formula; symmetry; theory; mean electron effective mass [electron masses]
MoSO4; Imm2; ML-r2SCAN+U; 1.56
triclinic Sn4Cr4GdPm3Ca4O24; P-1; ML-r2SCAN+U; 1.41
tetragonal W2PuSr3O11; P4/nmm; ML-r2SCAN+U; 3.4
rhombohedral H7N2Br; R3m; ML-DFT-r2SCAN; 0.45
monoclinic Fe3O10V2; P21/c; ML-r2SCAN+U; 9.7
tetragonal CdPbBr4; I41/a; ML-r2SCAN+rVV10; 0.90
orthorhombic C10H8N6Se2Zn; Cmce; ML-r2SCAN+rVV10; 4.0
monoclinic IrCa3SrO6; C2; ML-DFT-r2SCAN; 7.8
monoclinic C10H10N2Te7Se2Mn2; C2/c; ML-r2SCAN+rVV10; 1.78
ZnGa2Te4; P-42m; ML-r2SCAN+rVV10; 0.241
tetragonal InCu2AgF8; I-4; ML-DFT-r2SCAN; 10.2
rhombohedral HgGeF6; R-3; ML-DFT-r2SCAN; 0.54
tetragonal AgYSe2; P-421m; ML-DFT-r2SCAN; 0.38
triclinic C6H20N2O9Pt; P-1; ML-DFT-r2SCAN; 12.9
rhombohedral HgCdAc2H10; R-3c; ML-DFT-r2SCAN; 0.54
orthorhombic Co7Ga3SbF26; Pmm2; ML-r2SCAN+U; 1.68
monoclinic UMg2Tl2S6; C2/m; ML-r2SCAN+rVV10; 11.7
hexagonal WSm3O6Cl3; P63/m; ML-r2SCAN+rVV10; 3.8
triclinic C13H9FeBr3N; P-1; ML-r2SCAN+rVV10; 12.3
triclinic C9H16Ga10O; P-1; ML-r2SCAN+rVV10; 0.87
AlTa7O19; C2/c; ML-DFT-r2SCAN; 1.20
monoclinic MgYLa2O5Cl; P21/c; ML-r2SCAN+rVV10; 2.16
Ba2ScCl7; P21; ML-r2SCAN+rVV10; 9.2
BaBiF5; Pbcm; ML-DFT-r2SCAN; 1.12
monoclinic Cu2SrRbB5O11; P21/m; ML-DFT-r2SCAN; 18.4
orthorhombic Ag2Dy2Ba3O5Te2; Cmcm; ML-r2SCAN+rVV10; 0.59
Sr6Co5O15; C2; ML-r2SCAN+U; 21.3
triclinic Ge6H23C7N3O12; P1; ML-r2SCAN+rVV10; 1.28
rhombohedral SnY2Cl2; R-3m; ML-r2SCAN+rVV10; 0.42
tetragonal In2Na2As2O; I4/mmm; ML-DFT-r2SCAN; 0.153
monoclinic TcK5CN3O7; P21/m; ML-r2SCAN+U; 20.3
monoclinic Sn6MgCaGeS10; P2/m; ML-r2SCAN+rVV10; 0.30